formula, space group, system, theory, site-exchange energy for two neighboring atoms [eV]
Tb4ZrTe12Pb5, "P4/ncc, No. 130", "Pb–Zr exchange defect, charge: 0", ML-r²SCAN+rVV10, 0.67
Ba3EuIr2O9, "C2/c, No. 15", "Ba–Eu exchange defect, charge: 0", ML-r2SCAN meta-GGA, 2.51
NaGe, Fm-3m, "Na and Ge on each other's sites, charge: 0", ML-r2SCAN meta-GGA, 1.29
Zr3IrW2, "P4/mmm, No. 123", "Ir–W exchange defect, charge: 0", ML-r2SCAN meta-GGA, 0.04
NaAgHfF6, "P-31c, No. 163", "Hf–Ag exchange defect, charge: 0", ML-r2SCAN meta-GGA, 3.08
GaOF, "P4/nmm, No. 129", "F–O exchange defect, charge: 0", ML-r2SCAN meta-GGA, 0.91
CaRuRhSi2, "I-4m2, No. 119", "Rh–Ca exchange defect, charge: 0", ML-r2SCAN meta-GGA, 4.74
InBr12, "I4/mmm, No. 139", "In–Br exchange defect, charge: 0", ML-r2SCAN meta-GGA, 1.34